Values estimated by a neural network for materials that may not exist (not calculations).

Task: estimate the ML-DFT (r2SCAN) result for amorphous Zn0.39Ge0.32Sn0.2Ga0.09Ox (remark: a learned potential made the glass).
Answer: DC dielectric constant 11.8

Q: What does ML-DFT (r2SCAN) give for amorphous Al75Mg23Ti2 oxide (remark: a learned potential made the glass)?
A: The DC dielectric constant is 8.9.

Task: estimate the ML-DFT (r2SCAN) result for amorphous Ti58Zn29Nb13 oxide (remark: a learned potential made the glass).
Answer: DC dielectric constant 26.3

Task: estimate the ML-DFT (r2SCAN) result for amorphous Te0.8Si0.13In0.07 (remark: a learned potential made the glass).
Answer: DC dielectric constant 23.3

Q: What does ML-DFT (r2SCAN) give for amorphous Sn0.77Zn0.16Si0.07Ox (remark: a learned potential made the glass)?
A: The DC dielectric constant is 14.0.

Task: estimate the ML-DFT (r2SCAN) result for amorphous Al0.85Hf0.12Ta0.03Ox (remark: a learned potential made the glass).
Answer: DC dielectric constant 10.2

Task: estimate the ML-DFT (r2SCAN) result for amorphous Ga0.53In0.28Ge0.19Ox (remark: a learned potential made the glass).
Answer: DC dielectric constant 12.1

Q: What does ML-DFT (r2SCAN) give for amorphous Zn0.55In0.27Ta0.18Ox (remark: a learned potential made the glass)?
A: The DC dielectric constant is 16.4.

Q: What does ML-DFT (r2SCAN) give for amorphous Ti0.76Ta0.24Ox (remark: a learned potential made the glass)?
A: The DC dielectric constant is 27.9.

Task: estimate the ML-DFT (r2SCAN) result for amorphous silicon aluminum oxynitride (Si0.71Al0.29O0.168N1.125) (remark: a learned potential made the glass).
Answer: DC dielectric constant 8.9

Q: What does ML-DFT (r2SCAN) give for amorphous Se0.79H0.21 (remark: a learned potential made the glass)?
A: The DC dielectric constant is 8.1.

Task: estimate the ML-DFT (r2SCAN) result for amorphous Ge14Se62S12Te12 (remark: a learned potential made the glass).
Answer: DC dielectric constant 9.8

Q: What does ML-DFT (r2SCAN) give for amorphous Ta0.48Bi0.18Y0.18Ba0.16Ox (remark: a learned potential made the glass)?
A: The DC dielectric constant is 18.7.

Q: What does ML-DFT (r2SCAN) give for amorphous boron silicon aluminum oxynitride (B0.75Si0.16Al0.09O1.464N0.077) (remark: a learned potential made the glass)?
A: The DC dielectric constant is 3.77.

Q: What does ML-DFT (r2SCAN) give for amorphous Zn50In30Ge20 oxide (remark: a learned potential made the glass)?
A: The DC dielectric constant is 13.1.

Task: estimate the ML-DFT (r2SCAN) result for amorphous Hf0.56La0.24Si0.13Zr0.07Ox (remark: a learned potential made the glass).
Answer: DC dielectric constant 18.6